ML estimates for materials that may not exist (not calculations)

compound & theory & Schottky barrier height for electrons [eV] \\
\hline
MgF$_2$(100) (rutile type)–Ir(111) interface & ML-r2SCAN+rVV10 with HSE06 band edges & 3.50 \\